Estimates for ideal, clean interfaces

ML-estimated r2SCAN+rVV10 gives cubic Mo (110) on TaN (11-20) [P-6m2] an interfacial work of separation of 4.45 J/m².
ML-estimated r2SCAN+rVV10 predicts that hexagonal InGaO3 (0001) on rhombohedral RbNdO2 (10-14) has an interfacial work of separation of 1.31 J/m².
ML-estimated r2SCAN+rVV10 predicts that P4/mmm CoPt(001) on P63/mmc Na3Sb(10-10) (remark: this method failed a lab check: work of separation) has an interfacial work of separation of 1.69 J/m².
ML-estimated r2SCAN+rVV10 gives Pnma GeS(001) on Pnma Sr3GeO(100) an interfacial work of separation of 1.18 J/m².